compound, space group, method, reflectivity (550 nm) [%]
LaErSi4Sn, "P-3m1, #164", ML-r2SCAN, 55.2
La2CuAu3Ga4, P-4m2, ML-r2SCAN, 55.1
ZnAl3Au4La2, "P-4m2, #115", ML-r2SCAN, 56.2
Zn2ZrSc, "P4/mmm, #123", ML-r2SCAN, 52.6
Cu4SbSe5, I4/m, ML-r2SCAN, 42.0
SnGa6Cd3Sr6, "Imm2, #44", ML-r2SCAN, 56.1
Zn9Y2Sr, "R-3m, #166", ML-r2SCAN, 55.3
OsRe2B2, "P4/mnc, #128", ML-r2SCAN, 57.9